Estimates, from a fitted model

Columns: ML-estimated static dielectric constant; ML-estimated thermal conductivity k [W/(m K)]; ML-estimated energy of formation [eV/atom]; ML-estimated atomic volume Ω [Å^3]; ML-estimated Young's modulus [gigapascals]
ZrY5BrO11: 17.8, 1.75, -3.5, 13.86, 180
Na2InBr5: 7.7, 0.68, -1.4, 30.7, 17
TiMn4O16: 10.4, 2.82, -1.4, 14.86, 34
Nd0.95Pr0.05ScO3: 24.3, 3.01, -3.9, 12.97, 220
Ba2Sr3Nb4S15: 34.1, 0.64, -1.6, 23.6, 64
Ag1.11Na0.89MoO4: 8.3, 1.20, -1.6, 14.01, 46
holmium sesquiselenide: 15.3, 1.98, -2.1, 27.1, 73
ErHfVO6: 15.6, 3.46, -3.3, 12.48, 160
R-3m TmSCl: 9.8, 3.78, -2.5, 25.7, 48
NaSr2Pb3LiO9: 16.8, 1.57, -1.8, 13.98, 110
K2Zn2O3: 9.4, 2.77, -1.7, 15.73, 72
Ta0.53Nb0.47AgO3 (Pbcm, no. 57): 405, 1.82, -2.2, 12.19, 170
BiSbTeS2: 122, 0.68, -0.27, 27.5, 47
NaN0.75P0.25O2: 5.3, 1.55, -1.2, 13.15, 33
Rb6ScCoO6: 9.3, 1.03, -1.9, 21.3, 38
YbCoF6: 7.0, 2.41, -3.2, 13.65, 53
C2/m CdHf(AsO4)2: 10.6, 3.55, -2.1, 13.50, 110
Li3FeO4 (P212121, no. 19): 12.4, 4.13, -1.8, 8.91, 120
Sr6Mg3Ta4S2O25: 15.5, 1.40, -3.0, 12.89, 140
Ce3Mg9N10: 20.6, 6.3, -1.2, 12.91, 200
dysprosium indate: 12.4, 9.1, -2.9, 13.99, 170
DyFeSe3: 20.6, 1.32, -1.2, 21.7, 76
Gd2Ti2SiO9 (C2/m, no. 12): 24.2, 1.91, -3.5, 11.91, 190
Li2CaTiO4: 16.6, 3.34, -3.0, 10.46, 160